At the ML-r2SCAN level, the AlN (000-1)/OsO<sub>2</sub> interface shows an interfacial energy γ of -3.2 J m⁻².
According to ML-r2SCAN, triclinic Be<sub>2</sub>Cd<sub>2</sub>PI<sub>5</sub> (P-1) has a mean κ<sub>lat</sub> at room temperature with no phonon–isotope scattering (r2SCAN phonon BTE) of 0.5 W/mK.
At the ML-r2SCAN level, amorphous Si39Al35La26 oxide (remark: a learned potential made the glass) shows a formation energy of -3.2 eV/atom.
According to ML-r2SCAN+rVV10 with HSE06 band edges, rock-salt LiF (100) deposited on tetragonal InGaP<sub>2</sub> (100) [zincblende (110)], fit 3 has a ΔE<sub>v</sub> (LiF relative to InGaP<sub>2</sub>) of -5.1 eV.
At the ML-r2SCAN+rVV10 level, a-PbO–TiO<sub>2</sub>–Nb<sub>2</sub>O<sub>5</sub>–Y<sub>2</sub>O<sub>3</sub> (42.6 mol% PbO, 39.1 mol% TiO<sub>2</sub>, 12.4 mol% Nb<sub>2</sub>O<sub>5</sub>, 5.9 mol% Y<sub>2</sub>O<sub>3</sub>) (remark: a learned potential made the glass) shows a ρ of 6.0 g/cm3.
At the ML-HSE06 + spin-orbit coupling level, the ZnSSe (Se content 6.25%)–In<sub>0.375</sub>Ga<sub>0.625</sub>As<sub>0.5625</sub>P<sub>0.4375</sub> heterointerface (substrate: GaAs(001)) (remark: this method failed a lab check) shows a ΔE<sub>v</sub> (ZnS<sub>0.9375</sub>Se<sub>0.0625</sub> relative to In<sub>0.375</sub>Ga<sub>0.625</sub>As<sub>0.5625</sub>P<sub>0.4375</sub>) of -1.2 eV.
At the ML-r2SCAN+rVV10 level, Bi8ScYSb2As6 (No. 156) shows a predicted E<sub>g</sub> of 0.0 eV.
According to ML-HSE06, orthorhombic Fr<sub>4</sub>KCl<sub>5</sub> (Immm) has a predicted E<sub>g</sub> of 5.6 eV.
At the ML-r2SCAN level, SiO<sub>2</sub>/HfO<sub>2</sub> (amorphous, oxide dipole layer with Sn/Tl = 75/25) (remark: a learned potential made the glass; this method failed a lab check; the HfO2 is largely crystalline) shows a threshold voltage shift of -0.33 V.
At the ML-HSE06 level, rhombohedral Cs<sub>2</sub>PuTa<sub>3</sub>O<sub>12</sub> (R-3m) shows an ion-clamped dielectric constant of 4.6.
According to ML-r2SCAN, TiPo3O8 (Pmmm) (temperature: 300) has a mean κ<sub>lat</sub> at room temperature with no phonon–isotope scattering (r2SCAN phonon BTE) of 2.2 W/mK.
At the ML-r2SCAN+rVV10 level, a-Ge<sub>18</sub>Sb<sub>54</sub>Se<sub>28</sub> (at.%) (remark: a learned potential made the glass) shows a ρ of 5.6 g/cm3.
At the ML-r2SCAN+rVV10 level, a-Ge<sub>34</sub>As<sub>29</sub>Se<sub>37</sub> (at.%) (remark: a learned potential made the glass) shows a Young's modulus of 29 GPa.
At the ML-r2SCAN+rVV10 with HSE06 band edges level, hexagonal C (0001) on hexagonal BeO (10-10) (remark: this method failed a lab check) shows a Schottky barrier height for electrons of 5.2 eV.
At the ML-r2SCAN level, orthorhombic Ba<sub>4</sub>GaPd<sub>3</sub>F<sub>20</sub> (P2<sub>1</sub>2<sub>1</sub>2<sub>1</sub>) shows an effective hole mass of 32 mₑ.
According to ML-r2SCAN+rVV10 with HSE06 band edges, tetragonal NaMgAs (101) deposited on cubic RbCl (100) has a ΔE<sub>v</sub> (NaMgAs relative to RbCl) of 4.1 eV.
According to ML-r2SCAN, the point defect Vac<sub>Pd</sub><sup>0</sup> in rhombohedral Ba<sub>3</sub>SrAl<sub>36</sub>Pd<sub>8</sub> (R3m) (Pd-rich) has an energy of formation of 2.7 eV.
At the ML-r2SCAN+rVV10 level, Mg3Ag2Sc (P-3m1) shows a predicted E<sub>g</sub> of 0.0 eV.
At the ML-r2SCAN+rVV10 with HSE06 band edges level, B2 TiTc (110) on trigonal HfSe<sub>2</sub> (0001) (remark: this method failed a lab check) shows a Schottky barrier height for electrons of 0.1 eV.
According to ML-r2SCAN, Mo/Nb site exchange in hexagonal MoNb<sub>4</sub>S<sub>8</sub> (P6<sub>3</sub>/mmc) (charge: 0) has an energy required to interchange two atoms on nearby lattice sites of 0.6 eV.
At the ML-HSE06, on the structure from r2SCAN level, trigonal Li<sub>3</sub>V<sub>5</sub>O<sub>14</sub> (P31m) shows an optical dielectric constant ε<sub>∞</sub> calculated with HSE06 of 4.5.
According to ML-r2SCAN+D3, a-As<sub>26</sub>Sb<sub>6</sub>Te<sub>59</sub>Se<sub>9</sub> (at.%) (remark: a learned potential made the glass) has a formation energy of 0.1 eV/atom.
At the ML-r2SCAN with HSE06 band edges level, the GaN (10-10)/PtGa<sub>2</sub> interface (remark: this method failed a lab check) shows a Schottky barrier height for electrons of 1.2 eV.
According to ML-r2SCAN, selenium dissolved at low concentration in cubic Ir (Im-3m) has a solution energy E<sub>sol</sub> (elemental solute reference) of 2.8 eV.
At the ML-r2SCAN, from the Fermi surface level, cubic Ni<sub>9</sub>Bi<sub>3</sub>Pt<sub>3</sub>Pb (Pm-3m) shows an average plasma frequency of 3.5 eV.
According to ML-r2SCAN+rVV10, tetragonal ZnAl<sub>2</sub>SnN<sub>4</sub> (I-42m) (at 300 K) has an isotopically pure κ<sub>ph</sub> of 68 W/mK.
According to ML-r2SCAN, SrMnIrSi2 (C2/m) has a predicted E<sub>g</sub> of 0.0 eV.
At the ML-RPBE level, the (010) surface of Cs2Ca2NpS6 (C2/m) shows a RPBE adsorption energy of H of 0.0 eV.
According to ML-r2SCAN+rVV10, the antiperovskite Ti<sub>3</sub>AlN (110)/orthorhombic AlInN<sub>2</sub> (010) [wurtzite (10-10)] interface (remark: this method failed a lab check) has an interfacial work of separation of 4.0 J m⁻².
According to ML-r2SCAN, amorphous SiO2/HfO2 with an oxide layer of 50% B and 50% Pa (remark: a learned potential made the glass; this method failed a lab check; the HfO2 is largely crystalline) has a threshold voltage shift of -0.24 V.
According to ML-r2SCAN+rVV10, P42/mnm TaO2(100) on Pa-3 PtP2(100) (remark: this method failed a lab check) has an interfacial work of separation of 1.5 J m⁻².
According to ML-r2SCAN with HSE06 band edges, the diamond (110)/HfSi<sub>2</sub> interface (remark: this method failed a lab check) has a Schottky barrier height for electrons of 4.2 eV.